Rough figures, taken from calculations and perturbed at random

## baddeleyite-type hafnium dioxide, Si-Y pair (Si_Hf–Y_Hf)
approximate HSE06 results
binding energy Eb ((Si_Hf–Y_Hf)⁰ formed from Si_Hf⁺¹ + Y_Hf⁻¹, energy cost of separating the pair): 1.07 eV

## CdTe (cadmium(II) telluride), P-P pair (P_Te–P_Te)
approximate HSE06 results
remark: the host may rearrange around P_Te–P_Te(0)
binding energy Eb (neutral defects, energy cost of separating the pair): 1.1 eV

## GaN (gallium mononitride), Ge-H pair (Ge_Ga–H_i)
approximate HSE06 results
binding energy Eb ((Ge_Ga–H_i)⁰ formed from Ge_Ga⁺¹ + H_i⁻¹, energy cost of separating the pair): 0.43 eV

## GaAs (gallium monoarsenide), In-H pair (In_Ga–H_i)
approximate HSE06 results
binding energy Eb ((In_Ga–H_i)⁻¹ formed from In_Ga⁰ + H_i⁻¹, energy cost of separating the pair): 0.39 eV